Machine-learning estimates, not calculations

compound  functional  remark  work of separation [J m⁻²]
film of tetragonal TiGa₃(001) on cubic NaBr(100)  ML-estimated r²SCAN+rVV10  this method failed a lab check: work of separation  0.42
P6/mmm SrPd5(10-10) on Fm-3m KCl(100)  ML-estimated r²SCAN+rVV10  this method failed a lab check: work of separation  0.48
film of hexagonal PtSb(101̄0) on cubic Nb₃Al₂C(110)  ML-estimated r²SCAN+rVV10  -  2.8
film of loellingite FeAs₂(010) on defect chalcopyrite ZnAl₂Se₄(100)  ML-estimated r²SCAN+rVV10  -  0.36
film of hexagonal SrPd₅(101̄0) on tetragonal MoSi₂(001)  ML-estimated r²SCAN+rVV10  -  4.12
film of rhombohedral MoB₂(101̄4) on hexagonal MoN(101̄1)  ML-estimated r²SCAN+rVV10  -  3.84
film of tetragonal MoO₂(101) on hexagonal WC(101̄1)  ML-estimated r²SCAN+rVV10  -  3.79
film of CrB-type TaB(111) on tetragonal MnGa(001)  ML-estimated r²SCAN+rVV10  -  4.3
I41/amd YPO4(100) on P-3m1 SrZn2P2(0001)  ML-estimated r²SCAN+rVV10  -  0.59
film of bcc Li(110) on tetragonal ZnSnP₂(110)  ML-estimated r²SCAN+rVV10  this method failed a lab check: work of separation  1.84
film of cubic LuPd(110) on tetragonal Sr₄As₂O(001)  ML-estimated r²SCAN+rVV10  this method failed a lab check: work of separation  1.4
film of monoclinic Ta₆S(001) on fcc Au(110)  ML-estimated r²SCAN+rVV10  -  4.48
P63/mmc Sr(0001) on P4/mmm MnIr(112)  ML-estimated r²SCAN+rVV10  -  2.55
film of hexagonal ZrNi₃(0001) on rutile RuO₂(101)  ML-estimated r²SCAN+rVV10  -  3.62
film of hexagonal Hf₂S(101̄0) on cubic ZnS(111)A  ML-estimated r²SCAN+rVV10  this method failed a lab check: work of separation  1.6
film of cubic HfRu(100) on cubic SrTiO₃(110)  ML-estimated r²SCAN+rVV10  this method failed a lab check: work of separation  2.84
film of orthorhombic NiSi(001) on delafossite PtCoO₂(011̄2)  ML-estimated r²SCAN+rVV10  -  2.51
P63/mmc Cd(0001) on Pm-3m NbRh3(100)  ML-estimated r²SCAN+rVV10  -  3.04
film of hexagonal SrIn₂P₂(0001) on trigonal CaZn₂As₂(0001)  ML-estimated r²SCAN+rVV10  -  1.26
Fm-3m LuS(100) on P63/mmc La(0001)  ML-estimated r²SCAN+rVV10  -  1.59
Pm-3m HoHg(110) on Fm-3m HfB12(110)  ML-estimated r²SCAN+rVV10  -  3.52
film of antiperovskite Ti₃InN(100) on body-centered tetragonal In(101)  ML-estimated r²SCAN+rVV10  -  2.26
Ca(001) on top of Ni₂Si(210)  ML-estimated r²SCAN+rVV10  this method has passed no lab check, and failed one on pairs that react  2.31
P4/mmm TiAl(110) on P213 CoSi(100)  ML-estimated r²SCAN+rVV10  -  3.41
film of AlB2-type YSi₂(101̄0) on cubic K₂SiF₆(111)  ML-estimated r²SCAN+rVV10  this method failed a lab check: work of separation  0.18
film of hexagonal PtSn(101̄1) on hexagonal Ni₃N(0001)  ML-estimated r²SCAN+rVV10  -  3.21
film of cubic Co₂MnGa(100) on cubic Ge(100)  ML-estimated r²SCAN+rVV10  this method failed a lab check: work of separation  3.63
Ni(111) on top of LaScO₃(010)  ML-estimated r²SCAN+rVV10  this method failed a lab check: a work of adhesion's change between two substrates  1.44
film of fcc Th(111) on L12 VRh₃(111)  ML-estimated r²SCAN+rVV10  -  4.11
P63/mmc Li3P(0001) on Fm-3m Na2Se(111)  ML-estimated r²SCAN+rVV10  -  0.46
film of rhombohedral HgIn(101̄4) on hexagonal NiAs(101̄1)  ML-estimated r²SCAN+rVV10  -  1.93
film of body-centered tetragonal In(001) on orthorhombic Bi₂S₃(100)  ML-estimated r²SCAN+rVV10  this method failed a lab check: work of separation  0.47